All values below are estimates from a machine-learned model of what the named method would give, not calculations or measurements. Some random noise has been added.

Q: What is the ML-r2SCAN+rVV10 work of separation (relaxed, with the impurity staying on whichever surface gives the lower energy) for an overlayer of Fe(110) on SrF2(111) (fluorite structure) with an amount of Cl equivalent to 0.33 ML at the buried interface (remark: this method failed a lab check: a work of adhesion's change between two substrates)? A: 0.5 J/m².
The relaxed film-substrate work of separation that ML-r2SCAN+rVV10 assigns to Sb(0001) on Si-ended FeSi-type CoSi(111) with 7.5 atoms of F per square nanometre trapped beneath the film (remark: this method has passed no lab check, and failed one on pairs that react) is 0.5 J/m².
ML-r2SCAN+rVV10 | Mo(110) on LaOCl(001) (matlockite structure) with 3.6e14 S atoms per square centimetre between them (remark: this method failed a lab check: a work of adhesion's change between two substrates) | relaxed adhesion energy (work per area to split the interface, minimized over which surface keeps the impurity) | 0.6 J/m²
For an interface holding S at 0.45 monolayer coverage between Au(001) and SnO2(100) (rutile structure) (remark: not checked against measurements), the ML-r2SCAN impurity-modified work of separation is 0.1 J/m2.
Within ML-r2SCAN, the relaxed work of separation (cost per unit area of detaching the film, with the impurity on the more favourable face) for rock salt-type NbC(110) coated with Au(111), with an amount of C equivalent to 0.77 ML at the boundary (remark: not checked against measurements) comes to about 0.7 J/m2.
If ML-r2SCAN is used for the Mo(110)/KCl(001) (rock salt structure) interface after the addition of B at 3/4 monolayer coverage (remark: not checked against measurements), the resulting work of adhesion (energy per area to part the interface into relaxed surfaces, leaving the impurity where the energy is lower) is 0.1 J/m².
ML-r2SCAN interfacial work of separation for spinel-type MgAl2O4(001) covered first with 7.7 atoms/nm² of S and then with V(110) (remark: not checked against measurements): about 0.22 J/m2.
Based on ML-r2SCAN+rVV10, the separation energy per unit area (after relaxation, impurity kept on the side that minimizes the energy) for Pb(001) deposited over a sheet density of 4.6e14 H atoms per cm² on YF3(001) (β-YF3 structure) (remark: this method failed a lab check: a work of adhesion's change between two substrates) is estimated at 0.4 J/m2.
This section concerns Ir(001) bonded to scheelite-type LiYF4(112) with a sheet density of 7.5e14 P atoms per cm² in between (remark: not checked against measurements), whose relaxed separation energy per unit area in ML-r2SCAN is 0.1 J/m2.
The value we adopt for the ML-r2SCAN relaxed interfacial work of separation of the Co(0001)/rhombohedral oxyfluoride-type YOF(0001) stack with a sheet density of 2.7e14 Cl atoms per cm² between the layers (remark: not checked against measurements) is about 0.2 J/m².
